Surrogate-model predictions

compound & theory & remark & work of separation [J/m²] \\
\hline
CaNb2O4(010) covered by TiO2(101) (I41/amd) & estimated r²SCAN+rVV10 & - & 1.4 \\
Zr2InN(0001) covered by RuB2(110) & estimated r²SCAN+rVV10 & - & 5.3 \\
Cr2O3(10-11) covered by Mo3Ge(100) & estimated r²SCAN+rVV10 & this method failed a lab check: work of separation & 3 \\
Nb2GaC(0001) covered by SrPd5(0001) & estimated r²SCAN+rVV10 & - & 5.3 \\
Mg(0001)/molybdenum disilicide-structured MoSi2(101) interface & estimated r²SCAN+rVV10 & this method has passed no lab check, and failed one on pairs that react & 2.1 \\
Pm-3m TiRu(110) on Fm-3m SnF3(110) & estimated r²SCAN+rVV10 & this method failed a lab check: work of separation & 2.5 \\
tetragonal ZrO2(001) covered by ZnGa2S4(100) & estimated r²SCAN+rVV10 & - & 0.7 \\
ThP(100) covered by ZrSi(111) & estimated r²SCAN+rVV10 & - & 1.8 \\
FeCo(110) covered by Ti5Al2C3(0001) & estimated r²SCAN+rVV10 & - & 4.9 \\
GaP(111)A covered by Nb3Te(111) & estimated r²SCAN+rVV10 & this method failed a lab check: work of separation & 3.1 \\
rhombohedral Al2O3(0001) covered by Be2C(111) & estimated r²SCAN+rVV10 & - & 1.4 \\
Ir2Si(010) covered by Sb(0001) & estimated r²SCAN+rVV10 & - & 1.6 \\
SrTl(111) covered by LaB6(111) & estimated r²SCAN+rVV10 & - & 1.6 \\
ScRh3(111) covered by Tm(0001) & estimated r²SCAN+rVV10 & - & 4 \\
Fm-3m Pt(100) on P4/nmm CuMnAs(100) & estimated r²SCAN+rVV10 & - & 4 \\
PdTe(0001) covered by Re(0001) & estimated r²SCAN+rVV10 & - & 3 \\
P63/mmc Ru(10-10) on R-3 CaSnO3(10-14) & estimated r²SCAN+rVV10 & this method failed a lab check: work of separation & 2 \\
Th3N4(01-15) covered by ScRh3(110) & estimated r²SCAN+rVV10 & this method failed a lab check: work of separation & 2.4 \\
Zr(0001) covered by FeNi(001) & estimated r²SCAN+rVV10 & - & 3.9 \\
R-3m PtCoO2(0001) on P-62m Pd2Ge(11-21) & estimated r²SCAN+rVV10 & - & 4.6 \\
Pnma CoB(001) on Im-3m W(111) & estimated r²SCAN+rVV10 & - & 4.6 \\
CoGe2(110) covered by YH2(111) & estimated r²SCAN+rVV10 & - & 2.3 \\
Pb(001) on SiO2(100) (rutile structure) & estimated r²SCAN+rVV10 & this method failed a lab check: a work of adhesion's change between two substrates & 0.3 \\
Pm-3m PdCu3(110) on R-3m RbDyO2(10-14) & estimated r²SCAN+rVV10 & this method failed a lab check: work of separation & 1.3 \\